Approximate values from a learned model for possibly hypothetical materials.

hexagonal caesium nickel chloride in P6₃/mmc (for T = 300 K) was studied in ML-r²SCAN+U+rVV10, where its percentage contribution of four-phonon processes to the scattering of heat-carrying phonons equals 16.4.
rhombohedral EuIn(BO₃)₂ in R-3 was studied in ML-r2SCAN, where its electron effective mass along c equals 15.1 m_0.